Estimates from a network trained on simulations for possibly hypothetical materials (not first-principles results):

According to ML-r²SCAN, HfTi2InRu2W [P4/nmm] has a daylight through a 10 nm film of 14.7 %. At the ML-r2SCAN+U shifted to the HSE06 gap level, Fe3AlF12 [C2] shows a Abbe number of 36.7. According to ML-r²SCAN, La2Fe2Sn2N [C2/m] has a rms Fermi velocity of 2.45 ×10⁵ m/s. At the ML-r²SCAN level, HfFeCuAl [F-43m] shows an interband ε2 (1.25 eV) of 24.2. At the ML-r²SCAN level, La21Hf7UAg14Mo26 [P1] shows a width of hyperbolic range of 0.000 eV. At the ML-r²SCAN level, Ir2Ge3 [P21] shows an interband ε2 (1 eV) of 12.4. At the ML-r²SCAN level, SrNbAl3CoB2 [P31m] shows a lowest plasma frequency of 1.71 eV. According to ML-r2SCAN + spin-orbit coupling, K2PbSnBr2Cl4 [P21/c] has a r2SCAN gap with the coupling of 1.81 eV. At the ML-r2SCAN+rVV10 level, In(PF6)F2 [P21/m] shows a predicted least direct gap of 5.22 eV. According to ML-r2SCAN+rVV10, MgSb2S4 [C2] has a predicted least direct gap with spin-orbit coupling of 1.83 eV. At the ML-r²SCAN level, PoCuOTe [P21/m] shows a formation energy with spin-orbit coupling of -0.32 eV/atom. At the ML-r²SCAN level, ZrNiGe5 [P4/mmm] (remark: probably metallic, and in good metals electrons carry most of the heat) shows a minimum lattice thermal conductivity of 0.734 W/(m K). At the ML-r2SCAN+rVV10 level, K12Rb2Mg9Te16 [P3221] shows a vibrational free energy (298 K) of -55 meV/atom. At the ML-r²SCAN level, WRuIr2 [Amm2] shows a largest spin moment within a sphere of 0.41 μB. At the ML-r²SCAN level, Ta4AlN3 [Cm] shows a reflectance (450 nm) of 54.3 %. According to ML-r2SCAN + spin-orbit coupling, NaYOsH6 [P21] has a conduction spin splitting of 13.2 meV.